Estimated by a model fitted to DFT

| Crystal | System | Method | Result |
|---|---|---|---|
| monoclinic HfO2 | nearest-neighbour pair of the N interstitial and a single N atom replacing O | ML-estimated HSE06 | association energy for N_O(-1) + N_i(+2) → N_O–N_i(+1) 1.96 eV |
| α-Al2O3 | complex of the K_i defect and interstitial O at nearest-neighbour separation | ML-estimated HSE06 | binding energy in the neutral charge state 4.43 eV |
| monoclinic ZrO2 | As_Zr-Sn_Zr complex | surrogate HSE06 | binding energy (positive if they attract) (As_Zr(+1) + Sn_Zr(0) → As_Zr–Sn_Zr(+1)) 0.26 eV |
| wurtzite GaN | Be_Ga-Cu_i complex | estimated HSE06 | binding energy (positive if they attract) (Be_Ga(-1) + Cu_i(+1) → Be_Ga–Cu_i(0)) 1.38 eV |